Within ML-hybrid DFT (HSE06), a vacant O site in BAsO4 (boron arsenate) (Pnc2, no. 30) (remark: further charges may be stable) is found to have a (+1/0) CTL above the VBM of 1.76 eV.